ML-r2SCAN meta-GGA predicts that CrNiP [P-62m] has a plasma energy ħω_p of 1.9 eV.
ML-r2SCAN meta-GGA gives a dilute Hf solute in W [Pm-3n] a solution energy relative to the elemental solute of 0.2 eV.